These calculated values have been blurred a little, so none is exact

* HfO2 (P21/c), migration of interstitial W, monoclinic, charge +2: approximate r2SCAN (remark: The program warned of excitonic_instability at the lowest form or on the highest hop, so an electronic state may not be the lowest; At the highest saddle the closed shell isn't the lowest electronic state; If the spin changes on the way, to 2 unpaired electrons, the barrier in r2SCAN could be as low as 2.65 eV; If the spin changes on the way, to 2 unpaired electrons, the barrier in HSE06 could be as low as 2.78 eV) migration barrier (along [1 0 1]) 3.16 eV
* AlAs (F-43m), vacancy-mediated N diffusion, zinc-blende, on As's site, paired with a vacancy of As, charge -1: approximate HSE06 rate-limiting migration barrier (in all three dimensions) 1.96 eV
* monoclinic ZrO2, vacancy-assisted Ti on Zr sites (with V_Zr), q = -4: approximate HSE06 migration barrier (along [0 0 1]) 2.62 eV
* MoS2, Cl_S with a neighbouring V_S, q = +1, bulk 2H: approximate r2SCAN (remark: In r2SCAN, at the highest saddle, a mostly empty level lies below the host's valence edge, so the defect may not quite hold this charge there) migration barrier (within the (0 0 1) plane) 3.12 eV
* La2O3 (P-3m1), interstitial Br diffusion, hexagonal, charge +1: approximate r2SCAN kinetic barrier to long-range diffusion (within the (0 0 1) plane) 2.05 eV
* AlN (P63mc), Au interstitial [+1], wurtzite: approximate r2SCAN migration energy (within the (0 0 1) plane) 0.93 eV
* YOF, H interstitial carrying total charge -1, rhombohedral: approximate HSE06 migration barrier (in all three dimensions) 1.75 eV
* GeO2 (P42/mnm), W migration by the vacancy mechanism, rutile, on Ge's site, paired with a vacancy of Ge, charge -2: approximate r2SCAN long-range migration barrier (along [0 0 1]) 4.6 eV
* ZnTe, -2 state of Cd on the Zn site paired with a Zn vacancy, zinc-blende: approximate HSE06 long-range migration barrier (in all three dimensions) 1.29 eV
* SiC (F-43m), Mn migration by the interstitial mechanism, 3C, charge +2, unpaired electrons: 5: approximate r2SCAN migration barrier (in all three dimensions) 2.78 eV
* TaC (Fm-3m), Ti migration by the vacancy mechanism, rock-salt, on Ta's site, paired with a vacancy of Ta: approximate r2SCAN (remark: The lowest form has the vacancy as far from the guest as the definition allows, so they may repel, and be kept together only by the definition) migration barrier (in all three dimensions) 5.44 eV
* α-quartz SiO2, vacancy-mediated N_O (V_O partner) in the +1 charge state: approximate r2SCAN (remark: r2SCAN's barrier changed by -0.33 eV from the smaller supercell to the larger, so it may not be converged in the cell's size; In r2SCAN a form with the empty site further from the guest, or the host further rearranged, lies up to 1.1 eV below the lowest compact form; The r2SCAN search in 72 sites also met a path whose top is at only about 3.4 eV) migration barrier (in all three dimensions) 4.46 eV